{"compound": "(113)-oriented Al7Ru surface", "space_group": "P4/mmm, no. 123", "method": "ML-RPBE", "surface energy γ [J m-2]": 0.9}